According to ML-r2SCAN, Ba in dilute solid solution in Sr (I4<sub>1</sub>/amd, #141) has a ΔH<sub>sol</sub> (elemental solute reference) of 0.36 eV.